README: all listed values are machine-learned estimates of what the stated method would give and should not be cited as calculations or measurements. Some random noise has been added.

Estimated HSE06 association energy (positive means attraction) for neutral defects for a vacancy of Ga next to interstitial Sc in InGaZnO4 (P2/m, an ordered alloy): 9.1 eV.
In the estimated HSE06 description of a complex of nickel at an interstitial site and vanadium at an interstitial site in zinc-blende gallium(III) phosphide, the pairing energy (neutral pair from neutral constituents, energy released on pairing) is about 1.1 eV.
The estimated HSE06 binding energy (neutral pair from neutral constituents, energy released on pairing) for a complex of a H-on-O substitution and a Mo interstitial defect in fluorite ceria is 1.6 eV.
In estimated HSE06, the binding energy of the complex for neutral defects (positive means attraction) associated with the aluminum-chromium pair (Al_i–Cr_i) in beta-gallium(III) oxide (#12) is -0.61 eV.
The entry for a S–Sc defect pair (S_P–Scᵢ) in indium phosphide (InP) records the estimated HSE06 binding energy (positive if they attract) (between neutral defects) as about 0.09 eV.
